## amorphous Se41Y36Sc23 oxide
ML-r2SCAN meta-GGA results
remark: a learned potential made the glass
formation energy: -2.70 eV/atom